crystal & theory & remark & work of separation per unit area [J/m²] \\
\hline
F$\bar{4}$3m YNiBi(110)/F$\bar{4}$3m ZnS(110) & ML-r2SCAN+rVV10 & this method failed a lab check & 0.97 \\